# Machine-learning estimates for real and hypothetical materials (not first-principles results)

Fm-3m RbI(100) on Pmc21 ScAlN2(110) [wurtzite (10-10)]
functional: ML-r2SCAN+rVV10
remark: this method failed a lab check
work of separation: 0.6 J/m²

Fm-3m Ir(100) on Ama2 Sr2SnS4(010), fit 2
functional: ML-r2SCAN+rVV10
remark: this method failed a lab check
work of separation: 1.8 J/m²

film of ZnO(10-10) on Ge(110), coincidence cell 2
functional: ML-r2SCAN+rVV10
remark: this method failed a lab check
work of separation: 1.4 J/m²

film of SrHCl(001) on V2MoO8(010)
functional: ML-r2SCAN+rVV10
remark: this method failed a lab check
work of separation: 0.5 J/m²

film of MnTe(0001) on NdPt2(111)
functional: ML-r2SCAN+rVV10
remark: this method failed a lab check
work of separation: 2.1 J/m²

film of NbB(010) on LaOS(111)
functional: ML-r2SCAN+rVV10
remark: this method failed a lab check
work of separation: 2.8 J/m²

film of Ti6Ge5(110) on Mo(100)
functional: ML-r2SCAN+rVV10
remark: this method failed a lab check
work of separation: 4.4 J/m²

film of Sr3SiO(010) on Si3Ge(112) [diamond structure (110)]
functional: ML-r2SCAN+rVV10
remark: this method failed a lab check
work of separation: 1.9 J/m²

film of YSb(100) on ilmenite-type CaSnO3(0001)
functional: ML-r2SCAN+rVV10
remark: this method failed a lab check
work of separation: 0.6 J/m²

film of YbIn(110) on hexagonal GaN(10-10)
functional: ML-r2SCAN+rVV10
remark: this method failed a lab check
work of separation: 2.1 J/m²

film of Y3Ge5(001) on BaSe(100)
functional: ML-r2SCAN+rVV10
remark: this method failed a lab check
work of separation: 0.7 J/m²

film of Rh(100) on TiSi2(010) (Fddd), coincidence cell 4
functional: ML-r2SCAN+rVV10
remark: this method failed a lab check
work of separation: 5.5 J/m²

film of CoSi(111) on InGaAs2(100) [zincblende (110)]
functional: ML-r2SCAN+rVV10
remark: this method failed a lab check
work of separation: 2.0 J/m²

film of AgInS2(110) on rutile PdO2(100)
functional: ML-r2SCAN+rVV10
remark: this method failed a lab check
work of separation: 1.4 J/m²

F-43m Li2AgSb(110) on P63/mmc AlTi4N3(0001)
functional: ML-r2SCAN+rVV10
remark: this method failed a lab check
work of separation: 2.7 J/m²

P4/mmm SrNb4O6(001) on P-3m1 La2O3(0001)
functional: ML-r2SCAN+rVV10
remark: this method failed a lab check
work of separation: 1.1 J/m²